# ML estimates for known or invented materials (not calculations)

AuIrMg3 (Cmcm) by ML-r²SCAN → predicted energy gap 0.00 eV
PtY2Ge2 (C2/m) by ML-r²SCAN → predicted energy gap 0.00 eV
ZrAg2Sr6 (C2) by ML-r²SCAN → predicted energy gap 0.00 eV
Hf8Ti4Nb3Zn3Rh12 (P-4) by ML-r²SCAN → predicted energy gap 0.00 eV
Sn2NbLiFr2S8 (P-1) by ML-r²SCAN+D4 → predicted energy gap 1.79 eV
Ti4LiNaS8 (P63) by ML-r²SCAN+rVV10 → predicted energy gap 0.00 eV
C13H20O7 (P21) by ML-r²SCAN+rVV10 → predicted energy gap 4.84 eV
Li9CoBe2 (P4/mmm) by ML-r²SCAN → predicted energy gap 0.00 eV
TaIn3Ag3Sb2Pd (Cmce) by ML-r²SCAN+rVV10 → predicted energy gap 0.00 eV
Ga3PtCa4 (Pmm2) by ML-r²SCAN → predicted energy gap 0.00 eV
NiSc2P2 (P63/mmc) by ML-r²SCAN → predicted energy gap 0.00 eV
Ag3PrSe3 (P-31m) by ML-r²SCAN+rVV10 (remark: 4f levels left out) → predicted energy gap 1.15 eV